{"compound": "NaFeO2", "space_group": "R-3m", "system": "neutral O vacancy, O-rich", "method": "ML-r2SCAN+U", "formation energy [eV]": 4.76}
{"compound": "InGaSb (In fraction 0.1875)–In0.4375Al0.5Ga0.0625As heterointerface, strained to In0.625Al0.375As (001)", "method": "ML-HSE06+SOC", "remark": "this method failed a lab check", "hole barrier from the first layer into the second [eV]": 1.12}